1. cadmium thioindate (Fd-3m), neutral Cd vacancy, Cd-rich: ML-r2SCAN meta-GGA formation energy E_f 4.31 eV
2. Hf6NiSb2 (P-62m), neutral Ni vacancy, Ni-rich: ML-r2SCAN meta-GGA formation energy E_f 2.10 eV